Surrogate-model predictions

ML-r2SCAN+rVV10 predicts that P-6m2 TaN(10-10) on I4/mcm CoSn2(110) has a work of separation of 0.79 J/m².
ML-r2SCAN+rVV10 gives the perovskite CaSnO3(001)/cubic InSb(110) interface a work of separation of 0.76 J/m².
ML-r2SCAN+rVV10 predicts that the orthorhombic Ag2SO4(011)/tetragonal Ga2AsP(112) [zincblende (110)] interface has a work of separation of 1.31 J/m².
ML-r2SCAN+rVV10 predicts that the C15 LuIr2(111)/orthorhombic W2C(010) interface has a work of separation of 4.9 J/m².
ML-r2SCAN+rVV10 predicts that Fm-3m Ag(110) on I41md TaAs(101) has a work of separation of 1.87 J/m².
ML-r2SCAN+rVV10 gives Fd-3m ZnGa2O4(100) on I-4 ZnGa2Te4(100) a work of separation of 1.24 J/m².
ML-r2SCAN+rVV10 gives the tetragonal Sn(101)/rock-salt ThSe(100) interface a work of separation of 1.47 J/m².
ML-r2SCAN+rVV10 gives the rock-salt MgO(100)/cubic KZnF3(110) interface a work of separation of 0.65 J/m².
ML-r2SCAN+rVV10 gives the delafossite PtCoO2(11-20)/cubic InSb(100) interface (remark: this method failed a lab check: work of separation) a work of separation of 1.62 J/m².
ML-r2SCAN+rVV10 predicts that P63/mmc Tb(0001) on Pm-3m YbPd(110) has a work of separation of 2.18 J/m².
ML-r2SCAN+rVV10 gives the orthorhombic CoGe2(110)/fcc Rh(111) interface a work of separation of 3.96 J/m².
ML-r2SCAN+rVV10 gives the tetragonal GeO2(100)/orthorhombic SrSnO3(010) interface a work of separation of 1.12 J/m².
ML-r2SCAN+rVV10 gives the trigonal La2O2S(01-11)/orthorhombic AlGaN2(110) [wurtzite (10-10)] interface a work of separation of 1.33 J/m².
ML-r2SCAN+rVV10 gives the monoclinic CuAl(001)/rhombohedral RbDyO2(0001) interface (remark: this method failed a lab check: work of separation) a work of separation of 0.39 J/m².
ML-r2SCAN+rVV10 predicts that P-42m AgIn5Se8(001) on C2/m Ga2O3(100) has a work of separation of 0.33 J/m².
ML-r2SCAN+rVV10 gives the SiC(100) [F-43m]/rhombohedral CuAlO2(11-20) interface a work of separation of 3.07 J/m².
ML-r2SCAN+rVV10 gives the MAX-phase Ti2GaN(0001)/paraelectric BaAl2O4(10-10) interface (remark: this method failed a lab check: work of separation) a work of separation of 2.27 J/m².
ML-r2SCAN+rVV10 gives the hexagonal Hf(0001)/L10 MnPt(101) interface a work of separation of 4.27 J/m².
ML-r2SCAN+rVV10 predicts that the orthorhombic BaPdS2(110)/α-Li3N(11-20) interface has a work of separation of 1.2 J/m².
ML-r2SCAN+rVV10 predicts that the 413 MAX phase AlTi4N3(0001)/D03 LaMg3(100) interface has a work of separation of 2.37 J/m².
ML-r2SCAN+rVV10 gives the TiSi2(010) [Cmcm]/rock-salt LiF(100) interface (remark: this method failed a lab check: work of separation) a work of separation of 0.65 J/m².
ML-r2SCAN+rVV10 gives the AlB2-type YbSi2(11-21)/cubic LuMg(100) interface a work of separation of 3.1 J/m².
ML-r2SCAN+rVV10 gives the tetragonal InGaSb2(112) [zincblende (110)]/tetragonal CdZnTe2(112) [zincblende (110)] interface a work of separation of 0.99 J/m².
ML-r2SCAN+rVV10 gives the Bi(0001)/Nb2C(01−12) interface (remark: this method has passed no lab check, and failed one on pairs that react) a work of separation of 1.89 J/m².